crystal & method & remark & result \\
\hline
K0.5Na0.5Ta0.25Nb0.75O3/PbTiO3 heterojunction, coherently strained to (001)-oriented Ba0.5Pb0.5SnO3 & an ML model of a dielectric-dependent hybrid + SOC & this method failed a lab check & CBO (PbTiO3 − K0.5Na0.5Ta0.25Nb0.75O3) 0.20 eV \\
SrGeO3/SrZr0.25Sn0.75O3 on KNbO3(001) & an ML model of a dielectric-dependent hybrid + SOC & this method failed a lab check & CBO (SrZr0.25Sn0.75O3 − SrGeO3) 2.75 eV \\
YAl0.25In0.75O3/La0.5Bi0.5Sc0.5Lu0.5O3 heterojunction, coherently strained to (001)-oriented SrZrO3 & an ML model of a dielectric-dependent hybrid + SOC & this method failed a lab check & CBO (La0.5Bi0.5Sc0.5Lu0.5O3 − YAl0.25In0.75O3) -0.46 eV \\
β-In0.25Ga1.75O3/β-Al0.5In0.5GaO3 heterojunction, coherently strained to (001)-oriented β-Al0.5Ga1.5O3 & an ML model of a dielectric-dependent hybrid + SOC & this method failed a lab check & CBO (β-Al0.5In0.5GaO3 − β-In0.25Ga1.75O3) 0.11 eV \\
PbTi0.25Ge0.75O3/AgTa0.5Nb0.5O3 heterojunction, coherently strained to (001)-oriented NaSbO3 & an ML model of a dielectric-dependent hybrid + SOC & this method failed a lab check & CBO (AgTa0.5Nb0.5O3 − PbTi0.25Ge0.75O3) -0.29 eV \\
Sr0.5Pb0.5TiO3/CaZrO3 on LaGaO3(001) & an ML model of a dielectric-dependent hybrid + SOC & this method failed a lab check & CBO (CaZrO3 − Sr0.5Pb0.5TiO3) 2.17 eV \\
β-Al1.5In0.5O3/β-Al0.75Ga1.25O3 on β-AlIn0.25Ga0.75O3(−201) & an ML model of a dielectric-dependent hybrid + SOC & this method failed a lab check & CBO (β-Al0.75Ga1.25O3 − β-Al1.5In0.5O3) -0.41 eV \\
β-In0.25Ga1.75O3/β-Al0.75Ga1.25O3 on β-Al0.5In0.25Ga1.25O3(−201) & an ML model of a dielectric-dependent hybrid + SOC & this method failed a lab check & CBO (β-Al0.75Ga1.25O3 − β-In0.25Ga1.75O3) 0.57 eV \\
β-In0.5Ga1.5O3/β-Al1.5In0.25Ga0.25O3 heterojunction, coherently strained to (001)-oriented β-AlGaO3 & an ML model of a dielectric-dependent hybrid + SOC & this method failed a lab check & CBO (β-Al1.5In0.25Ga0.25O3 − β-In0.5Ga1.5O3) 1.32 eV \\
SrHf0.5Ti0.5O3/LaAl0.75Y0.25O3 heterojunction, coherently strained to (001)-oriented LaAlO3 & an ML model of a dielectric-dependent hybrid + SOC & this method failed a lab check & CBO (LaAl0.75Y0.25O3 − SrHf0.5Ti0.5O3) 1.53 eV \\
BaSnO3/LaAl0.5Sc0.5O3 on KNbO3(001) & an ML model of a dielectric-dependent hybrid + SOC & this method failed a lab check & CBO (LaAl0.5Sc0.5O3 − BaSnO3) 3.29 eV \\
KNbO3/BiAl0.25Sc0.75O3 heterojunction, coherently strained to (001)-oriented AgTaO3 & an ML model of a dielectric-dependent hybrid + SOC & this method failed a lab check & CBO (BiAl0.25Sc0.75O3 − KNbO3) 1.34 eV \\
LaScO3/Sr0.5Pb0.5TiO3 on BaTiO3(001) & an ML model of a dielectric-dependent hybrid + SOC & this method failed a lab check & CBO (Sr0.5Pb0.5TiO3 − LaScO3) -2.66 eV \\
La0.5Bi0.5ScO3/K0.5Na0.5SbO3 heterojunction, coherently strained to (001)-oriented SrSnO3 & an ML model of a dielectric-dependent hybrid + SOC & this method failed a lab check & CBO (K0.5Na0.5SbO3 − La0.5Bi0.5ScO3) -3.03 eV \\
YAlO3/La0.5Y0.5LuO3 heterojunction, coherently strained to (001)-oriented SrTiO3 & an ML model of a dielectric-dependent hybrid + SOC & this method failed a lab check & CBO (La0.5Y0.5LuO3 − YAlO3) 0.04 eV \\
β-Al1.5In0.5O3/β-Al0.75In0.25GaO3 heterojunction, coherently strained to (010)-oriented β-In2O3 & an ML model of a dielectric-dependent hybrid + SOC & this method failed a lab check & CBO (β-Al0.75In0.25GaO3 − β-Al1.5In0.5O3) -0.36 eV \\
β-Al1.5In0.25Ga0.25O3/β-Al0.75In0.5Ga0.75O3 heterojunction, coherently strained to (−201)-oriented β-Al0.5In0.5GaO3 & an ML model of a dielectric-dependent hybrid + SOC & this method failed a lab check & CBO (β-Al0.75In0.5Ga0.75O3 − β-Al1.5In0.25Ga0.25O3) -0.63 eV \\
PbZr0.5Hf0.5O3/LaScO3 heterojunction, coherently strained to (001)-oriented BaSnO3 & an ML model of a dielectric-dependent hybrid + SOC & this method failed a lab check & CBO (LaScO3 − PbZr0.5Hf0.5O3) 1.82 eV \\
β-Al0.75In0.25GaO3/β-Al0.75In0.5Ga0.75O3 heterojunction, coherently strained to (001)-oriented β-AlGaO3 & an ML model of a dielectric-dependent hybrid + SOC & this method failed a lab check & CBO (β-Al0.75In0.5Ga0.75O3 − β-Al0.75In0.25GaO3) -0.47 eV \\
PbTiO3/SrHf0.25Ge0.75O3 heterojunction, coherently strained to (001)-oriented BaTiO3 & an ML model of a dielectric-dependent hybrid + SOC & this method failed a lab check & CBO (SrHf0.25Ge0.75O3 − PbTiO3) 0.74 eV \\
BaTiO3/Ba0.5Sr0.5HfO3 heterojunction, coherently strained to (001)-oriented LaInO3 & an ML model of a dielectric-dependent hybrid + SOC & this method failed a lab check & CBO (Ba0.5Sr0.5HfO3 − BaTiO3) 2.22 eV \\
KTa0.5Sb0.5O3/SrZrO3 heterojunction, coherently strained to (001)-oriented SrTiO3 & an ML model of a dielectric-dependent hybrid + SOC & this method failed a lab check & CBO (SrZrO3 − KTa0.5Sb0.5O3) 0.79 eV \\
β-Ga2O3/β-Al1.25Ga0.75O3 heterojunction, coherently strained to (001)-oriented β-Al0.5Ga1.5O3 & an ML model of a dielectric-dependent hybrid + SOC & this method failed a lab check & CBO (β-Al1.25Ga0.75O3 − β-Ga2O3) 1.14 eV \\
β-Al0.5Ga1.5O3/β-AlIn0.5Ga0.5O3 on β-Ga2O3(010) & an ML model of a dielectric-dependent hybrid + SOC & this method failed a lab check & CBO (β-AlIn0.5Ga0.5O3 − β-Al0.5Ga1.5O3) -0.44 eV \\
PbTiO3/Na0.5Ag0.5SbO3 heterojunction, coherently strained to (001)-oriented LaLuO3 & an ML model of a dielectric-dependent hybrid + SOC & this method failed a lab check & CBO (Na0.5Ag0.5SbO3 − PbTiO3) -1.42 eV \\
β-AlGaO3/β-Al1.5In0.25Ga0.25O3 heterojunction, coherently strained to (010)-oriented β-AlIn0.25Ga0.75O3 & an ML model of a dielectric-dependent hybrid + SOC & this method failed a lab check & CBO (β-Al1.5In0.25Ga0.25O3 − β-AlGaO3) -0.15 eV \\
BaHf0.75Ge0.25O3/SrZr0.75Sn0.25O3 heterojunction, coherently strained to (001)-oriented Ba0.5Sr0.5TiO3 & an ML model of a dielectric-dependent hybrid + SOC & this method failed a lab check & CBO (SrZr0.75Sn0.25O3 − BaHf0.75Ge0.25O3) 0.26 eV \\
PbHf0.75Sn0.25O3/LaSc0.5Lu0.5O3 on Ca0.5Pb0.5HfO3(001) & an ML model of a dielectric-dependent hybrid + SOC & this method failed a lab check & CBO (LaSc0.5Lu0.5O3 − PbHf0.75Sn0.25O3) 2.71 eV \\
SrSn0.5Ti0.5O3/YScO3 heterojunction, coherently strained to (001)-oriented NaTaO3 & an ML model of a dielectric-dependent hybrid + SOC & this method failed a lab check & CBO (YScO3 − SrSn0.5Ti0.5O3) 1.86 eV \\
AgTaO3/Na0.5Ag0.5SbO3 heterojunction, coherently strained to (001)-oriented KTaO3 & an ML model of a dielectric-dependent hybrid + SOC & this method failed a lab check & CBO (Na0.5Ag0.5SbO3 − AgTaO3) -1.86 eV \\
β-Al0.25In0.5Ga1.25O3/β-Al1.5Ga0.5O3 on β-Ga2O3(010) & an ML model of a dielectric-dependent hybrid + SOC & this method failed a lab check & CBO (β-Al1.5Ga0.5O3 − β-Al0.25In0.5Ga1.25O3) 1.77 eV \\
LaSc0.75In0.25O3/BiGaO3 on SrZr0.75Sn0.25O3(001) & an ML model of a dielectric-dependent hybrid + SOC & this method failed a lab check & CBO (BiGaO3 − LaSc0.75In0.25O3) -2.47 eV \\